Estimates from a network trained on simulations for materials that may not exist (not simulated directly)

* glassy Ge0.52Si0.48O2: ML-r²SCAN+rVV10 (remark: a learned potential made the glass) elastic modulus 54 GPa
* hexachlorobenzene (C6Cl6): ML-hybrid DFT (HSE06) predicted band gap 4.51 eV
* Pt3Sn(111) on YVO4(100) (zircon structure): ML-r²SCAN+rVV10 with HSE06 band edges Schottky barrier to the conduction band 0.66 eV
* Bi in Fm-3m, #225, single tungsten impurity atom: ML-DFT (r2SCAN) heat of solution with respect to the pure elemental solute 3.52 eV
* Al0.6875Ga0.3125As0.375P0.625/In0.25Al0.75As heterojunction, strained to InP (001): ML-HSE06 + spin-orbit coupling (remark: this method failed a lab check) CBO (second layer relative to the first layer) 0.36 eV
* Ta with Te in solid solution (500 K): ML-DFT (r2SCAN) grain boundary segregation free energy -0.96 eV
* Sc3Ru4Hg in R-3m, #166, (0001) facet: ML-DFT (r2SCAN) electron work function 4.30 eV
* YWN3 in C2/c, #15, Nb_{W}: ML-r²SCAN with HSE06 band edges (remark: further charges may be stable) ε(0/1-) − Ev 0.61 eV
* Cr3SiTe4 in Cmmm: ML-r²SCAN+rVV10 (remark: without LO-TO splitting) ω_max(Γ) 273 cm-1
* Ba3Y3Al4O13 in P-1, #2, at 300 K: ML-DFT (r2SCAN) monoisotopic lattice thermal conductivity 3.21 W/(m K)
* Zr6As2O in C2/m, #12: ML-DFT (r2SCAN) predicted band gap 0.00 eV
* InI2 in P-1, #2: ML-r²SCAN+rVV10 hole effective mass mh* 1.27 m_0